Calculated results with some random noise added

According to approximate r2SCAN, germanium interstitial migration in bulk 2H-WS2 in P6_3/mmc (charge state 0) (remark: r2SCAN's barrier changed by -0.12 eV from the smaller supercell to the larger, so it may not be converged in the cell's size) has a 2D migration barrier in the (0 0 1) plane of 1 eV.